# Properties predicted by machine learning

compound	symmetry	system	theory	remark	result
trigonal Au₉Se₂S₄	P321	-	ML-r2SCAN	-	bulk modulus 46.6 GPa
Y2GaN3	Pbcm	temperature: 300	ML-r2SCAN	-	mean lattice thermal conductivity with one isotope of each element at 300 K by the Boltzmann equation in r2SCAN 5.3 W/(m K)
triclinic VTe₄Br	P1̄	-	ML-r2SCAN+rVV10	-	hole mass 1.19 m_e
a-SiO₂-TiO₂ (molar ratio 86:14)	-	-	ML-r2SCAN	a learned potential made the glass	formation energy -2.94 eV/atom
monoclinic Ca₃LaC₂N₄F₅	Cm	-	ML-r2SCAN	without LO-TO splitting	highest zone-center phonon frequency 2140 cm-1
amorphous SiO2/HfO2 with an oxide layer of 75% P and 25% W	-	-	ML-r2SCAN	a learned potential made the glass; this method failed a lab check; the HfO2 is largely crystalline	threshold shift -0.462 V
hexagonal BeNaN	P6₃/mmc	-	ML-HSE06	-	estimated band gap 2.52 eV
tetragonal Pt₂Zr₆CsSeS₂	I4/mmm	-	ML-r2SCAN+rVV10	-	shear modulus 36.8 GPa